Estimates only: a machine-learned model predicted what each named method would give, and no value below is a calculation or measurement. Some random noise has been added.

The binding energy E_b for neutral pair from neutral constituents (positive means attraction) that ML-predicted hybrid DFT (HSE06) assigns to P on Sn's site next to interstitial Fe in alpha-SnO (P4/nmm) is 1.31 eV.
For the defect in diamond cubic Si (Fd-3m) made by adding a single ruthenium interstitial to the Sb3V cluster, we find the ML-predicted hybrid DFT (HSE06) trapping energy (energy released when the neutral cluster binds one more neutral interstitial) to be 1.9 eV.
The ML-predicted hybrid DFT (HSE06) prediction for the sequential binding energy (energy with which the preformed neutral cluster holds one further neutral interstitial) of an interstitial vanadium atom attached to a vacancy decorated with one Zn on adjacent substitutional sites in Si is 2.5 eV.
For CuTe on Si(110) with interstitial tantalum at the interface (remark: an idealized interface), the interface segregation energy expected from ML-predicted DFT (r2SCAN) is -2.9 eV.
The ML-predicted hybrid DFT (HSE06) value of the binding energy E_b (> 0 is attractive) for neutral pair from neutral constituents for a defect pair of a Se atom occupying an O lattice site and a Sc atom occupying an Al lattice site in corundum (Al2O3) is 0.2 eV.
Within the ML-predicted DFT (r2SCAN) approximation, the best-site segregation energy (interface minus semiconductor interior) for tellurium on a host lattice site sitting between the Sn film and the Si(110) surface (remark: an idealized interface) takes the value about -1.7 eV.
The ML-predicted hybrid DFT (HSE06) functional places the complex binding energy (energy released on pairing) for neutral pair from neutral constituents for the aluminum-gallium pair (Al_Mg–Ga_Mg) in MgO (Fm3̄m) at 0.53 eV.
ML-predicted hybrid DFT (HSE06) binding energy (positive if they attract) (between neutral defects) for P on As's site next to interstitial Ni in cubic BAs (F-43m): 0.8 eV.
Q: What is the ML-predicted hybrid DFT (HSE06) E_bind (positive = bound) for neutral pair from neutral constituents for Ag on Ga's site next to interstitial H in InGaZnO4 (P2/m, an ordered alloy)? A: 3.1 eV.
The ML-predicted hybrid DFT (HSE06) E_bind (neutral defects, energy released on pairing) for the Li–W complex (Li_Si–W_i) in Si-I is 2.3 eV.
The ML-predicted hybrid DFT (HSE06) data give the association energy (> 0 is attractive) for neutral pair from neutral constituents for a complex of a single vacancy and the molybdenum interstitial (V_Ge–Moᵢ) in germanium as 3.1 eV.
Within the ML-predicted DFT (r2SCAN) approximation, the relaxed adhesion energy (work per area to split the interface, minimized over which surface keeps the impurity) for Sn(100) in contact with YB6(111) (calcium hexaboride structure) across an interface containing hydrogen impurities at 3.5e14 cm⁻² (remark: not checked against measurements) takes the value 0.5 J/m2.
The ML-predicted r2SCAN+rVV10 data give the work of adhesion (energy per area to part the interface into relaxed surfaces, leaving the impurity where the energy is lower) for an interface holding 8.9 atoms of aluminum per square nanometre between Mo(110) and AlPO4(10-12) (berlinite structure) (remark: this method failed a lab check: a work of adhesion's change between two substrates) as about 1.38 J/m2.
Here the binding energy (positive if they attract) (between neutral defects) for the complex formed by a Si-for-Se substitution and Cu in an interstitial position (Si<sub>Se</sub>–Cu<sub>i</sub>) in 2H-tungsten diselenide is given by ML-predicted hybrid DFT (HSE06) as 1.7 eV.
ML-predicted DFT (r2SCAN) predicts the work of separation (relaxed, with the impurity staying on whichever surface gives the lower energy) for NiAl(110) on MoB(110) (α-MoB structure) with chlorine at 0.83 monolayer coverage between them (remark: not checked against measurements) to be 1.1 J/m2.
